Surrogate-model predictions

## alpha-aluminum oxide [R-3c, No. 167], defect pair of Cl in an interstitial position and P on the O site
estimated HSE06 hybrid DFT results
remark: shallow levels aren't counted
(+2/+3) triple donor level above the valence band: 1.57 eV

## hexagonal lanthana [P-3m1, No. 164], defect pair of C in an interstitial position and Ag on the La site
ML-HSE06 hybrid DFT results
remark: shallow levels aren't counted
(−4/−2) transition level above the valence band: 4.06 eV

## HfZrO4 [Pc], In on Hf's site next to Ti on Hf's site, an ordered alloy
surrogate HSE06 hybrid DFT results
remark: shallow levels aren't counted
(−1/0) acceptor level above the valence band: 0.73 eV

## o-hafnia [Pca2_1, No. 29], defect pair of an O vacancy defect and W on the Hf site
ML-predicted HSE06 hybrid DFT results
remark: shallow levels aren't counted
(+3/+4) transition level above the valence band: 2.64 eV

## silicon, defect pair of substitutional Ge and substitutional F
estimated HSE06 hybrid DFT results
remark: shallow levels aren't counted
(+1/+2) double donor level above the valence band: 0.25 eV

## rhombohedral LAO, defect pair of Co in an interstitial position and Lu on the Al site
ML-predicted HSE06 hybrid DFT results
remark: shallow levels aren't counted
(+2/+3) triple donor level above the valence band: 1.09 eV

## gallium nitride, defect pair of Sb on the Ga site and Fe on the Ga site
ML-HSE06 hybrid DFT results
remark: shallow levels aren't counted
(+1/+2) double donor level above the valence band: 1.77 eV

## InGaZnO4 [P2/m], Sr on Ga's site next to interstitial Fe, an ordered alloy
surrogate HSE06 hybrid DFT results
remark: shallow levels aren't counted
(0/+1) donor level above the valence band: 2.1 eV

## monoclinic zirconium dioxide, defect pair of Ta on the Zr site and P on the O site
ML-estimated HSE06 hybrid DFT results
remark: shallow levels aren't counted
(+6/+8) transition level above the valence band: 1.24 eV

## beta-silicon nitride [P6_3/m, No. 176], defect pair of a Si vacancy defect and Fe on the Si site
ML-HSE06 hybrid DFT results
remark: shallow levels aren't counted
(−1/0) acceptor level above the valence band: 1.07 eV